Surrogate-model predictions

## monoclinic HfO2, Re occupying one Hf site as a nearest neighbour of the W-on-Hf substitution
ML-estimated HSE06 results
binding energy evaluated at the host's own trapped hole's level: -1.11 eV

## 4H-SiC, germanium replacing carbon neighboring vanadium replacing silicon
ML-estimated HSE06 results
binding energy for Fermi level at the conduction band minimum (energy released on pairing): 0.34 eV